Within an ML model of a learned potential, glassy Si0.58Al0.32Y0.1Ox is found to have a mass density ρm of 2.65 g/cm^3.
amorphous Si57Ti30Mg13 oxynitride with 40% N was studied in an ML model of a learned potential, where its mass density ρm equals 3.15 g/cm^3.
glassy Se0.32Si0.31Ga0.21S0.16 was studied in an ML model of a learned potential, where its mass density ρm equals 3.54 g/cm^3.
Within an ML model of a learned potential, glassy Se0.53Ge0.3Al0.09Te0.05Ga0.03 is found to have a mass density ρm of 4.42 g/cm^3.
glassy silicon lanthanum oxynitride (Si0.53La0.47O1.198N0.378) was studied in an ML model of a learned potential, where its mass density ρm equals 4.68 g/cm^3.
amorphous Se oxynitride with 34% N was studied in an ML model of a learned potential, where its mass density ρm equals 3.74 g/cm^3.
Within an ML model of a learned potential, non-crystalline Ga0.75Sb0.22Si0.03 is found to have a mass density ρm of 5.05 g/cm^3.
Within an ML model of a learned potential, glassy Te0.35Sb0.33As0.2Si0.12 is found to have a mass density ρm of 5.39 g/cm^3.